# Surrogate-model predictions (not simulated directly)

Within ML-r2SCAN, quasi-harmonic to first order, La3BiN (Pm-3m) is found to have a direction-averaged linear expansion coefficient α<sub>L</sub>(300 K) computed with the r2SCAN functional of 10.8 10⁻⁶/K. Within ML-r²SCAN, TaB on ZnS(001) is found to have an interface energy of 1.70 J/m^2.